compound & space group & functional & highest plasma frequency [eV] \\
\hline
Mg4Ir2Ag5 & P2/m & ML-DFT (r2SCAN) & 5.19 \\